These calculated values have been blurred a little, so none is exact

With approximate HSE06, we obtain for C_Si–N_O in low quartz (silica) (remark: the host may rearrange around C_Si–N_O(+1)) a transition level above valence band (+1/0) of 2.66 eV.
With approximate r2SCAN, we obtain for Cu interstitial migration in monoclinic hafnium oxide (space group P21/c) (2+ charge state, unpaired electrons: 1) a migration barrier (in all three dimensions) of 2.93 eV.